Neural-network predictions for real and hypothetical materials (not simulated directly)

ML-DFT (r2SCAN) run on MgAgGa2 (I4/mmm), (116) surface finished: WF = 4.0 eV
an ML model of a dielectric-dependent hybrid+SOC run on Pb0.5Sr0.5SnO3/BaTiO3 heterostructure on PbSnO3(001) (remark: this method failed a lab check) finished: valence band offset E_v(Sr0.5Pb0.5SnO3) − E_v(BaTiO3) = 0.2 eV
ML-DFT (r2SCAN) run on NbB2/ZnSe (110) finished: interfacial energy = 1.2 J/m2
ML-hybrid DFT (HSE06) run on BaTiF6 (barium fluorotitanate) (R-3m, No. 166), oxygen substituting for fluorine (remark: further charges may be stable) finished: (+1/0) donor level above the valence band = 1.9 eV
ML-r2SCAN+U+rVV10 run on CdPuCl6 (C2/m) finished: formation energy = -1.7 eV/atom
ML-DFT (r2SCAN) run on amorphous ZrO2 with a CoSb overlayer (remark: a learned potential made the glass; this method failed a lab check) finished: effective work function (EWF) = 4.7 eV
ML-hybrid DFT (HSE06) run on Al2Ge2O7 (C2/m, No. 12) (remark: without LO-TO splitting) finished: top zone-centre optical mode = 1064 cm-1
ML-RPBE run on LaCr2Pd4O12 (I4/mmm, No. 139), (001)-oriented surface finished: E_ads(H) from RPBE = -1.5 eV
ML-r2SCAN+rVV10 with HSE06 band edges run on Ni3C (10-14) on a ScAlO3 (100) substrate (remark: this method failed a lab check) finished: n-type barrier height = 2.6 eV
ML-DFT (r2SCAN) run on amorphous Co0.36Ta0.12B0.52 (remark: a learned potential made the glass) finished: gravimetric density = 9.2 g cm⁻³
ML-DFT (r2SCAN) run on Li2TiF6 (P42/mnm) finished: average electron effective mass = 22 m_e
ML-r2SCAN+rVV10 run on amorphous Si0.68N0.16O0.06H0.1 (density 2.319 g/cm³) (remark: a learned potential made the glass) finished: formation energy per atom = -0.4 eV/atom
ML-DFT (r2SCAN) run on CuPtSbSe3 (P212121) finished: effective mass (holes) = 0.9 m_e
ML-r2SCAN+rVV10 run on TiO2 (112) (I4_1/amd)/LaScO3 (100) (remark: this method failed a lab check) finished: work of separation (WoS) = 2.1 J/m2
ML-DFT (r2SCAN) run on LiGaC4N4 (P-43m, No. 215), neutral vacant gallium site, Ga-rich chemical potentials finished: E_f = 5.5 eV
ML-DFT (r2SCAN) run on Eu3Bi2IrC5 (C2/m, No. 12) finished: average linear thermal expansivity at T = 300 K = 11 ppm/°C
ML-DFT (PBEsol) run on SrCa2Au2 (P4/mbm, No. 127), (110)-oriented surface finished: surface energy = 0.7 J/m2
ML-hybrid DFT (HSE06) run on Ga2GeO5 (Pnma, No. 62), (100)-oriented surface, from the bulk band edges finished: E_vac − E_VBM = 9.5 eV
ML-r2SCAN+rVV10 run on Fm-3m NaI(110) on C2/c LaNbO4(22-1) (remark: this method failed a lab check) finished: work of separation (WoS) = 0.7 J/m2
an ML model of the study of a defect (r2SCAN, against HSE06's band edges) run on ordered In0.5Ga1.5O3 (P-1, No. 2), interstitial selenium (remark: further charges may be stable) finished: defect formation energy at mid-gap under the most favorable growth conditions = 3.7 eV
ML-DFT (r2SCAN) run on CdFe2S4 (Fd-3m, No. 227) (remark: without LO-TO splitting) finished: top zone-centre optical mode = 367 cm-1
ML-r2SCAN+rVV10 with HSE06 band edges run on Pnma Co2Si(100) on Pca21 ZrO2(110), fit 3 (remark: this method failed a lab check) finished: n-type barrier height = 2.0 eV
ML-DFT (r2SCAN) run on glassy Hf-Zr-B (36 at.% Zr and 7 at.% B, balance Hf) (remark: a learned potential made the glass) finished: formation energy per atom = 0.1 eV/atom
ML-r2SCAN+rVV10 run on CsInSe2 (I4/mcm, No. 140) (remark: without LO-TO splitting) finished: top zone-centre optical mode = 229 cm-1